Estimates, from a fitted model

Columns: ML-estimated bulk modulus K [GPa]; ML-estimated formation enthalpy [eV/atom]; ML-estimated Debye characteristic temperature [K]
ZrAsS: 110 -1.4 387
NdMnAsO0.9F0.1: 75 -2.1 286
Mg0.16Ca0.84O: 120 -3.3 656
Mn2.23In0.2Fe0.47Ca0.12Al1.98Si3O12: 180 -2.9 709
Ta0.75Nb0.25C0.99: 330 -0.74 625
TlP3: 33 -0.03 192
ZnGe2O4 [I41/amd]: 140 -1.9 453
TiTe3Cd: 32 -0.64 170